Compound, Symmetry, Functional, Hole mass [mₑ]
C18H21N, P-1, ML-r2SCAN+rVV10, 8.5
strontium tin oxide Sr3SnO4, "Pa-3, no. 205", ML-r2SCAN, 0.96
vanadium oxide V3O4, "C2/m, no. 12", ML-HSE06, 3.07
K9Al3TeSe2S9, Pmmm, ML-r2SCAN+rVV10, 4.0
C12H13CoClO3, P-1, ML-r2SCAN+rVV10, 20.7
Nd2MoO3(SeO3)3, P-1, ML-r2SCAN, 6.2
MgSbO3, R3, ML-r2SCAN, 2.66
calcium hafnium copper oxide Ca3HfCu3O8, "Pc, no. 7", ML-r2SCAN, 0.97